{"formula": "BaHfxGe1−xO3 (x = 0.75)/LaYO3 heterojunction on a (001) LaInO3 substrate", "xc": "an ML model of a dielectric-dependent hybrid + spin-orbit coupling", "remark": "this method failed a lab check", "conduction band step from BaHf0.75Ge0.25O3 to LaYO3 [eV]": 1.31}
{"formula": "LaScO3/KxNa1−xNbO3 (x = 0.5) heterojunction on a (001) GdScO3 substrate", "xc": "an ML model of a dielectric-dependent hybrid + spin-orbit coupling", "remark": "this method failed a lab check", "conduction band step from LaScO3 to K0.5Na0.5NbO3 [eV]": -3.19}
{"formula": "LaGaxSc1−xO3 (x = 0.75)/KxAg1−xTaO3 (x = 0.5) heterojunction on a (001) Ca0.5Pb0.5TiO3 substrate", "xc": "an ML model of a dielectric-dependent hybrid + spin-orbit coupling", "remark": "this method failed a lab check", "conduction band step from LaGa0.75Sc0.25O3 to K0.5Ag0.5TaO3 [eV]": -2.78}
{"formula": "PbZr0.25Sn0.75O3/Sr0.5Pb0.5Hf0.75Ti0.25O3 on KNb0.75Sb0.25O3(001)", "xc": "an ML model of a dielectric-dependent hybrid + spin-orbit coupling", "remark": "this method failed a lab check", "conduction band step from PbZr0.25Sn0.75O3 to Sr0.5Pb0.5Hf0.75Ti0.25O3 [eV]": 0.55}